## amorphous Hf0.5Y0.5O1.5N0.17 on 4H-SiC
ML-r²SCAN with hybrid band edges results
remark: a learned potential made the glass; this method failed a lab check
conduction-band offset ΔEc (barrier for electrons): 0.36 eV

## amorphous Rh0.6Si0.4O1.7/AlGaAs2 gate stack
ML-r²SCAN with hybrid band edges results
remark: a learned potential made the glass; this method failed a lab check
conduction-band offset ΔEc (barrier for electrons): 0.60 eV

## amorphous Ta0.8Zr0.2O2.4 on InGaP2
ML-r²SCAN with hybrid band edges results
remark: a learned potential made the glass; this method failed a lab check
conduction-band offset ΔEc (barrier for electrons): 1.25 eV

## amorphous Sn0.8Ga0.2O1.9/4H-SiC gate stack
ML-r²SCAN with hybrid band edges results
remark: a learned potential made the glass; this method failed a lab check
conduction-band offset ΔEc (barrier for electrons): -1.85 eV